{"compound": "GaIr5Nb6", "space_group": "Immm", "method": "ML-r2SCAN meta-GGA", "plasma frequency [eV]": 5.5}